Machine-learned estimates follow: all values approximate what the named method would give, and none is a calculation or measurement. Some random noise has been added.

Our ML-predicted r2SCAN+rVV10 estimate of the work of separation for In(101) on La-ended La2SiO5(010) (X1 oxyorthosilicate structure) with B at 13.7 atoms per nm² where the two meet (remark: this method failed a lab check: a work of adhesion's change between two substrates) is 0.6 J/m².
The film-substrate work of separation (including relaxation, with the impurity remaining on the surface where it is more stable) obtained with ML-predicted r2SCAN for the Au(111)-on-Ga2O3(11-20) (corundum structure) interface carrying 0.91 ML of N (remark: not checked against measurements) is about 0.2 J/m2.
Within ML-predicted r2SCAN+rVV10, the relaxed adhesion energy (work per area to split the interface, minimized over which surface keeps the impurity) for Cd(0001) on NiGe(111) (MnP structure) with a sheet density of 4.9e14 N atoms per cm² between them (remark: this method has passed no lab check, and failed one on pairs that react) comes to 1.1 J/m².
The table lists the ML-predicted r2SCAN relaxed separation work (lower of the values for leaving the impurity on the film or on the substrate) for the Na(110)-on-Sn-ended Zr2SnC(0001) (211 MAX structure) interface carrying 5.6 atoms/nm² of O (remark: not checked against measurements) as 1.06 J/m2.
If ML-predicted r2SCAN is used for Tl(0001) bonded to Mo2C(110) (ζ-Fe2N structure) with Cl at an areal density of 10.9 nm^-2 in between (remark: not checked against measurements), the resulting work of separation after relaxation is 0.92 J/m².
System: ReB2(10-10) (rhenium diboride structure) covered first with 4.6e14 atoms/cm² of Mg and then with Al(001) (remark: this method has passed no lab check, and failed one on pairs that react); functional: ML-predicted r2SCAN+rVV10; work of separation after relaxation: about 2.52 J/m2.
Density functional theory with ML-predicted r2SCAN+rVV10 puts the work of separation for Cu(001)/W5Si3(101) (W5Si3 structure) with 1/2 ML of Cl between film and substrate (remark: this method has passed no lab check, and failed one on pairs that react) at 1.02 J/m2.
With the ML-predicted r2SCAN functional, the interfacial work of separation for In(101) in contact with rock salt-type HfC(110) across an interface containing Cl impurities at 2.4e14 cm⁻² (remark: not checked against measurements) works out to about 1.8 J/m2.
Evaluating the relaxed separation work (lower of the values for leaving the impurity on the film or on the substrate) for Ru(0001) bonded to Ti-ended tetragonal perovskite-type PbTiO3(100) with 5.4 atoms of B per square nanometre in between (remark: this method failed a lab check: a work of adhesion's change between two substrates) with ML-predicted r2SCAN+rVV10 gives 2.52 J/m².
Going by ML-predicted r2SCAN, the relaxed adhesion energy (work per area to split the interface, minimized over which surface keeps the impurity) for MoO2(100) (tugarinovite structure) coated with Cu(111), with 7.3e14 Cl atoms per square centimetre at the boundary (remark: not checked against measurements) should be 0.39 J/m2.
Evaluating the film-substrate work of separation (including relaxation, with the impurity remaining on the surface where it is more stable) for the Au(111)/BaWO4(001) (scheelite structure) interface after the addition of S at 11.6 atoms per nm² (remark: this method failed a lab check: a work of adhesion's change between two substrates) with ML-predicted r2SCAN+rVV10 gives about 0.4 J/m2.
For the separation energy per unit area (after relaxation, impurity kept on the side that minimizes the energy) of Cu(111) in contact with MnP-type NiGe(011) across an interface containing B impurities at 1.1e15 cm⁻² (remark: not checked against measurements), ML-predicted r2SCAN yields about 1.9 J/m2.
With the ML-predicted r2SCAN+rVV10 functional, the work of separation (relaxed, with the impurity staying on whichever surface gives the lower energy) for Nb(110)/YF3(010) (β-YF3 structure) with Si impurities at 1.3e15 cm⁻² between film and substrate (remark: this method failed a lab check: a work of adhesion's change between two substrates) works out to about 0.2 J/m².
ML-predicted r2SCAN+rVV10 puts the work of separation for the Pt(111)/rock salt-type MgO(110) junction incorporating an amount of F equivalent to 0.85 ML (remark: this method failed a lab check: a work of adhesion's change between two substrates) at 1.8 J/m².
